Li2AgAuGa4O8 (P2/m), (001) surface, from the bulk band edges | ML-HSE06 hybrid DFT | ionization potential (IP): 4.2 eV